Machine-learning estimates, not calculations

dicobalt silicide (001)/ferroelectric orthorhombic hafnium oxide (110) stack by estimated r²SCAN+rVV10 (remark: this method failed a lab check: work of separation) → work of separation 2.38 J/m²
triclinic HZO (001) [baddeleyite (001)]/sodium fluoride (100) stack by estimated r²SCAN+rVV10 → work of separation 0.78 J/m²
tantalum carbide (100)/CoPt (001) stack by estimated r²SCAN+rVV10 → work of separation 3.51 J/m²
TmIn3 (100)/Sr3BiN (100) stack by estimated r²SCAN+rVV10 (remark: this method failed a lab check: work of separation) → work of separation 1.18 J/m²